Rough figures, taken from calculations and perturbed at random

{"compound": "ZnO", "space_group": "P63mc", "system": "Na migration by the vacancy mechanism, wurtzite, on Zn's site, paired with a vacancy of Zn, charge -3", "method": "approximate r²SCAN", "remark": "The guest and the vacancy have formal charges of one sign, so they may repel, and be kept together only by the definition", "migration energy in the (0 0 1) plane [eV]": 1.04}
{"compound": "polar orthorhombic HfO₂", "space_group": "Pca2₁", "system": "complex formed by a strontium atom occupying a hafnium lattice site and a tantalum atom occupying a hafnium lattice site", "method": "approximate HSE", "remark": "some electrons of Sr_Hf–Ta_Hf(-5) may be the host's own; Sr_Hf–Ta_Hf(-5) may not be converged; some electrons of Ta_Hf(-3) may be the host's own", "E_bind (> 0 is attractive) for (Sr_Hf-Ta_Hf)⁵⁻ formed from Sr_Hf²⁻ + Ta_Hf³⁻ [eV]": -0.6}
{"compound": "tetragonal SrTiO₃", "space_group": "I4/mcm", "system": "complex formed by a niobium atom occupying a titanium lattice site and a vacant titanium site", "method": "approximate HSE", "remark": "sensitive to the host's soft mode; the perfect host can distort, which the reference lacks; Nb_Ti–v_Ti can rearrange into a lower defect; v_Ti can rearrange into a lower defect", "E_bind (> 0 is attractive) for (Nb_Ti-Va_Ti)³⁻ formed from Nb_Ti⁺ + Va_Ti⁴⁻ [eV]": 0.17}
{"compound": "Si", "system": "complex formed by substitutional germanium and substitutional germanium", "method": "approximate HSE", "E_bind (> 0 is attractive) for (Ge_Si-Ge_Si)⁰ formed from Ge_Si⁰ + Ge_Si⁰ [eV]": -0.06}